A machine-learned model estimated all of the following values to approximate the stated functional; they are not calculations or measurements. Some random noise has been added.

For a system consisting of an extra zirconium atom between lattice sites added to a vacant site bordered by two Ga in substitutional positions in germanium (Ge), the ML-predicted HSE trap binding energy (last interstitial only, all species neutral, positive if trapped) is 2.6 eV.
Q: What is the ML-predicted HSE capture energy (drop in energy on adding one neutral interstitial to the neutral cluster) for a single sulfur interstitial trapped by the vacancy-dopant cluster NV in silicon-I? A: 5.73 eV.
For reference, the ML-predicted r²SCAN work of separation (relaxed separated slabs minus the joined interface, per unit area, with the impurity on its preferred side) for Ir (111) bonded to B-terminated aluminium diboride-type VB₂ (0001) with carbon at 1/3 monolayer coverage in between (remark: not checked against measurements) is 2.1 J/m^2.
For Cl on O's site next to Hf on Ga's site in β-Ga2O3 (C2/m), ML-predicted HSE gives the binding energy for neutral defects (positive if bound) as 0.2 eV.
In the case of interstitial Hf next to interstitial Ta in diamond cubic Si (Fd-3m), the binding energy Eb for neutral pair from neutral constituents (positive if bound) from ML-predicted HSE is about 1.5 eV.
With ML-predicted HSE, the E_bind for neutral defects (positive = bound) for Mo on In's site next to interstitial Ta in bixbyite In2O3 (Ia-3) is -0.6 eV.
ML-predicted HSE | the defect in diamond-cubic Ge (#227) made by adding an interstitial vanadium atom to a cluster of two As substituted next to a vacancy | incremental binding energy (separate cluster and interstitial minus the combined complex, all neutral) | 3.0 eV
